Estimated by a model fitted to DFT

| formula | theory | remark | separation work [J/m²] |
|---|---|---|---|
| Pm-3m TiTc(111) on Im-3m K(111) | ML-predicted r²SCAN+rVV10 | - | 1.2 |
| Cmcm CaAg(010) grown on Pm-3m Fe4N(111) | ML-predicted r²SCAN+rVV10 | - | 2.2 |
| Cmcm Gd3NbO7(111) grown on R-3m CaCN2(11-20) | ML-predicted r²SCAN+rVV10 | - | 1.7 |
| Fm-3m TaC(100) grown on R-3m RbTbSe2(0001) | ML-predicted r²SCAN+rVV10 | this method failed a lab check: work of separation | 0.3 |